- ScRh/CdS (0001) Schottky contact: ML-r2SCAN with HSE06 band edges (remark: this method failed a lab check) electron injection barrier -0.23 eV
- ScNiSi on ZnS(110): ML-r2SCAN with HSE06 band edges (remark: this method failed a lab check) electron injection barrier 1.19 eV
- V3Pt/diamond (110) Schottky contact: ML-r2SCAN with HSE06 band edges (remark: this method failed a lab check) electron injection barrier 4.19 eV
- NiAs2/Si (110) Schottky contact: ML-r2SCAN with HSE06 band edges (remark: this method failed a lab check) electron injection barrier 0.56 eV
- TiRe/ZnO (0001) Schottky contact: ML-r2SCAN with HSE06 band edges (remark: this method failed a lab check) electron injection barrier -0.75 eV
- RuSb/Ge (110) Schottky contact: ML-r2SCAN with HSE06 band edges (remark: this method failed a lab check) electron injection barrier 0.60 eV
- Ti2Ga on c-BN(001): ML-r2SCAN with HSE06 band edges (remark: this method failed a lab check) electron injection barrier 2.94 eV
- Hf3Si2 on F-terminated diamond(111): ML-r2SCAN with HSE06 band edges (remark: this method failed a lab check) electron injection barrier 0.43 eV
- Yb3Ge5/H-terminated diamond (111) Schottky contact: ML-r2SCAN with HSE06 band edges (remark: this method failed a lab check) electron injection barrier 4.00 eV
- CaSi2/GaN (0001) Schottky contact: ML-r2SCAN with HSE06 band edges (remark: this method failed a lab check) electron injection barrier 0.62 eV
- Er on AlGaN2(0001): ML-r2SCAN with HSE06 band edges (remark: this method failed a lab check; 4f levels left out) electron injection barrier 1.21 eV
- Pt7Cu/ZnSe (110) Schottky contact: ML-r2SCAN with HSE06 band edges (remark: this method failed a lab check) electron injection barrier 0.98 eV
- ReB2 on Si(001), with segregated Zn: ML-r2SCAN with HSE06 band edges (remark: this method failed a lab check) electron injection barrier 0.48 eV
- MoNi3 on GaN(0001): ML-r2SCAN with HSE06 band edges (remark: this method failed a lab check) electron injection barrier 1.01 eV
- Sc5Si3/Si (110) Schottky contact, with segregated Zr: ML-r2SCAN with HSE06 band edges (remark: this method failed a lab check) electron injection barrier 0.23 eV
- Mo2N on 4H-SiC(0001): ML-r2SCAN with HSE06 band edges (remark: this method failed a lab check) electron injection barrier 1.46 eV